At ambient conditions the ML-estimated energy gap of Be2InAgSe4 is 2.23 eV.
ScH3Se3O6 (R-3c, rhombohedral) is characterized by a room-temperature ML-estimated fundamental band gap of 3.8 eV.
Input parameters for Te3MgCuS6: ML-estimated bandgap = 0.30 eV
The ML-estimated band gap of Pr0.9La0.1CaO3 is of order 6.33 eV.
The ML-estimated band gap E_g of NdBi4Cl4 is 1.78 eV (room temperature).
Working with Zn0.9Ge0.1Ga2S4 (I-42m, tetragonal)? Remember its ML-estimated band gap is 3.70 eV.
Keep in mind that the ML-estimated band gap of Rb2.09Dy2Cu1.91Te5 is 1.2 eV.
Mg2NaAg3S5 datasheet
ML-estimated band gap (typ.): 0.76 eV
For ZnN4O6F10: ML-estimated band-gap energy ≈ 5.34 eV
yeah La2HgSe4 has an ML-estimated fundamental band gap of 1.9 electron volts
pretty sure the ML-estimated energy gap of CsRb2BiS3 is 2.45 electron-volts
Ge3P4 (room temperature) — ML-estimated band gap energy: 0.75 electron volts